Estimated by a model fitted to DFT

ML-predicted HSE06 predicts that Y occupying one Ge site with interstitial K as its nearest neighbour in α-quartz GeO2 in P3121 (remark: shallow levels aren't counted) has a E(+1/0) − E_VBM of 1.33 eV. ML-estimated HSE06 predicts that an empty O lattice site with an extra Ni atom between lattice sites as its nearest neighbour in wurtzite ZnO in P63mc (remark: shallow levels aren't counted) has an energy of the +2/+1 transition above the valence band top of 1.24 eV. ML-HSE06 predicts that indium substituting for cerium paired with strontium in place of one cerium atom in fluorite CeO2 (remark: shallow levels aren't counted) has a transition level above valence band (-1/-3) of 1.26 eV. ML-HSE06 predicts that Y on Hf's site next to interstitial C in HfSiO4 in I41/amd (remark: shallow levels aren't counted) has a +1/0 level relative to the VBM of 3.23 eV. ML-estimated HSE06 gives the N_O-P_Al complex in rhombohedral LaAlO3 (remark: shallow levels aren't counted) a transition level for +6/+5 relative to the VBM of 0.26 eV. ML-predicted HSE06 predicts that the nearest-neighbour pair of a single Te atom replacing Si and Cu at an interstitial site in silicon (remark: shallow levels aren't counted) has a thermodynamic charge transition level (+2/+1) from the valence band of 0.32 eV. ML-predicted HSE06 predicts that C on Si's site next to Fe on Si's site in 4H-SiC in P63mc (remark: shallow levels aren't counted) has a ε(0/-1) referenced to the valence band edge of 1.2 eV. estimated HSE06 predicts that the V_In-C_i complex in zinc-blende InP (remark: shallow levels aren't counted) has a thermodynamic 0/-1 level above the valence band of 0.64 eV. ML-predicted HSE06 gives the Ag_Ge-N_Ge pair in zinc-blende SiGe in F-43m (an ordered alloy) (remark: shallow levels aren't counted) a thermodynamic charge transition level (0/-1) from the valence band of 0.55 eV. ML-HSE06 gives a nearest-neighbor pair of a vacancy on the zirconium site and lutetium replacing a hafnium atom in HfZrO4 in Pc (an ordered alloy) (remark: shallow levels aren't counted) a transition level above valence band (-2/-3) of 1.93 eV. ML-HSE06 gives C on N's site next to Nb on Ga's site in wurtzite GaN in P63mc (remark: shallow levels aren't counted) a transition level above valence band (+1/0) of 2.8 eV. ML-estimated HSE06 predicts that the 1NN complex of W substituting for Hf with Nb at a site normally held by Hf in monoclinic HfO2 (remark: shallow levels aren't counted) has a transition level for +2/+1 relative to the VBM of 3.3 eV. ML-HSE06 gives one Fe atom in an interstitial position and a single Li interstitial side by side in rutile TiO2 (remark: shallow levels aren't counted) a transition level above valence band (+4/+3) of 1.03 eV. surrogate HSE06 predicts that H at an interstitial site adjacent to P substituting for Si in α-quartz SiO2 (remark: shallow levels aren't counted) has a ε(+2/0) − E_V of 3.31 eV. ML-estimated HSE06 gives the C-on-O substitution and the Ba-on-Ti substitution on neighbouring sites in tetragonal SrTiO3 (remark: shallow levels aren't counted) a thermodynamic charge transition level (-2/-4) from the valence band of 3.24 eV. surrogate HSE06 predicts that Be on the In sublattice and Mg occupying one Ga site side by side in CuAu-I ordered InGaAs2 in P-4m2 (an ordered alloy) (remark: shallow levels aren't counted) has a ε(0/-2) above the valence band maximum of 0.14 eV.